SrSnSeO6 (space group P2_1/c) by ML-DFT (r2SCAN) → static dielectric constant 9.9
CuMnInTe3 (space group Cm) by ML-r2SCAN+rVV10 and PBEsol+U → static dielectric constant 12.6
Cd3HgTe4 (space group P-43m) by ML-DFT (r2SCAN) → static dielectric constant 13.5
Lu6Al2AgBi23O48 (space group Pm) by ML-r2SCANh → static dielectric constant 30.1
RbNaLaNbO5 (space group P4/nmm) by ML-DFT (r2SCAN) → static dielectric constant 13.5
Er3Bi2SbO6 (space group P-3) by ML-r2SCANh → static dielectric constant 22.9
pentasodium aluminate (space group P2_1/m) by ML-r2SCAN and HSE06 → static dielectric constant 6.8
Mg8Zn3HgTe12 (space group Fmm2) by ML-HSEsol → static dielectric constant 8.8
NaCdBSe3 (space group Cmm2) by ML-r2SCAN and r2SCAN+rVV10 → static dielectric constant 8.5
RuSeS (space group P2_13) by ML-DFT (r2SCAN) → static dielectric constant 18.8
K2SiGeB2O8 (space group P-6c2) by ML-DFT (r2SCAN) → static dielectric constant 7.0
Li6Sc2VS9 (space group C2/c) by ML-DFT (r2SCAN) → static dielectric constant 33.4
Mn2CoTa2O8 (space group C2/c) by ML-r2SCAN, with HSE06's ε∞ → static dielectric constant 17.4
sodium gallate (space group P6_3/mmc) by ML-DFT (r2SCAN) → static dielectric constant 10.1
Ba2Sm4Ta2Si7SeO26 (space group P6_3) by ML-r2SCAN0 → static dielectric constant 11.3
CaTa3TiAlO12 (space group P-31m) by ML-r2SCAN0 → static dielectric constant 19.2